Q: What does ML-r2SCAN with HSE06 band edges give for AlSb(001) with an YIr<sub>2</sub> overlayer (remark: this method failed a lab check)?
A: The electron barrier is 0.81 eV.

Q: What does ML-r2SCAN with HSE06 band edges give for H-terminated diamond(110) with a Cu<sub>2</sub>As overlayer (remark: this method failed a lab check)?
A: The electron barrier is 4.91 eV.

Q: What does ML-r2SCAN with HSE06 band edges give for 3C-SiC(110) with an AuCu<sub>3</sub> overlayer (remark: this method failed a lab check)?
A: The electron barrier is 0.61 eV.

Task: estimate the ML-r2SCAN with HSE06 band edges result for diamond(001) with a ZrOs overlayer (remark: this method failed a lab check).
Answer: electron barrier 4.31 eV

Task: estimate the ML-r2SCAN with HSE06 band edges result for GaN(0001) with a Hf<sub>5</sub>Ge<sub>3</sub> overlayer (remark: this method failed a lab check).
Answer: electron barrier 0.42 eV

Q: What does ML-r2SCAN with HSE06 band edges give for AlGaN<sub>2</sub>(000-1) with a Zr<sub>2</sub>Si overlayer (remark: this method failed a lab check)?
A: The electron barrier is 1.62 eV.

Task: estimate the ML-r2SCAN with HSE06 band edges result for GaN(000-1) with a NiSi overlayer (remark: this method failed a lab check).
Answer: electron barrier 0.25 eV

Task: estimate the ML-r2SCAN with HSE06 band edges result for GaN(000-1) with a VIr overlayer (remark: this method failed a lab check).
Answer: electron barrier 0.53 eV

Task: estimate the ML-r2SCAN with HSE06 band edges result for Zr5Pb3 on AlGaN2(10-10) (remark: this method failed a lab check).
Answer: electron barrier 1.46 eV

Q: What does ML-r2SCAN with HSE06 band edges give for BeAu on In2AsP(001) (remark: this method failed a lab check)?
A: The electron barrier is 0.01 eV.

Q: What does ML-r2SCAN with HSE06 band edges give for Zr2Ni on AlN(0001) (remark: this method failed a lab check)?
A: The electron barrier is 2.83 eV.

Q: What does ML-r2SCAN with HSE06 band edges give for InGaP<sub>2</sub>(001) with a ZrH overlayer (remark: this method failed a lab check)?
A: The electron barrier is 0.71 eV.